Estimates, from a fitted model

# ML-estimated highest phonon frequency [wavenumbers]; ML-estimated rigidity modulus [gigapascals]; ML-estimated enthalpy of formation [eV/atom]
K3NaCr0.8S1.2O8: 1136 16.2 -2.02
TlBiSe2O8: 875 20.8 -0.93
LiCPO: 1796 10.8 -0.93
dysprosium cobalt carbide (DyCo5C5): 989 107 -0.07
calcium cobalt rhenium oxide (Ca3CoReO6): 721 62 -2.54
Mn3SiC2: 725 108 -0.20
Eu3Al4Ge3H6: 1197 34.4 -0.53
barium sodium vanadium oxide (BaNaVO4): 878 28.2 -2.79
calcium yttrium boride (Ca0.8Y0.2B6): 1267 94 -0.42
sodium potassium cobalt oxide (Na0.6K0.4CoO2): 624 64 -1.56
Sr2NiC2: 1270 29.2 -0.22
magnesium zirconium titanium carbide (MgZr5Ti2C5): 621 113 -0.89
BNb3O9: 1296 60 -2.81
CdSi2(BO4)2: 1228 66 -2.72
thallium(III) chloride (TlCl3): 330 6.1 -0.82
NiH24C6S2I4N6 (P6322): 3143 7.2 -0.24
HIO4: 1914 14.2 -0.31
gadolinium tantalum oxide (Gd3TaO7): 843 79 -3.66
WBr4O: 731 9.2 -0.96
Zr0.92Ti0.08C0.87: 592 162 -1.05
Gd2MnCoS6: 365 35.9 -1.50
Na3SbTe3: 191 8.6 -0.72
CsTa(GeO3)3: 990 38.9 -2.27
Cu0.93S0.95Se0.05: 371 25.0 -0.27